ML estimates for materials that may not exist.

According to ML-r²SCAN+rVV10, the (201) face of C15H11NS (space group Cmc21) has a surface energy of 0.10 J/m².
According to ML-r²SCAN+rVV10, the (131) surface of Zr2Sb2O (space group C2/m) has a surface energy of 0.76 J/m².
According to ML-r²SCAN, the (211) face of Zn2GeN2 (space group I41/amd) has a surface energy of 0.74 J/m².
According to ML-r²SCAN, the (201) face of Mg16In8Ge8SbP31 (space group P1) has a surface energy of 0.79 J/m².
At the ML-r²SCAN+rVV10 level, the (11-20) face of Y3GaO6 (space group R-3) shows a surface energy of 1.55 J/m².
At the ML-r²SCAN+rVV10 level, the (101) face of Rb16PdSn7Cl46 (space group I4/mmm) shows a surface energy of 0.20 J/m².
According to ML-r²SCAN+rVV10, the (10-16) face of ZrSeS (space group P-3m1) has a surface energy of 0.48 J/m².
According to ML-r²SCAN+rVV10, the (10-11) face of ordered Ba0.8Sr0.2Te (space group R-3m) has a surface energy of 0.67 J/m².
At the ML-r²SCAN+U level, the (100) surface of AgGa(TeO3)2 (space group Pna21) shows a surface energy of 0.60 J/m².
At the ML-r²SCAN+rVV10 level, the (010) face of Al3N2O2F11 (space group P21/c) shows a surface energy of 0.64 J/m².
According to ML-r²SCAN, the (10-14) face of PbMgS2 (space group R-3m) has a surface energy of 0.27 J/m².
At the ML-r²SCAN level, the (211) surface of Na6O(SeO4)2 (space group Fm-3m) shows a surface energy of 0.48 J/m².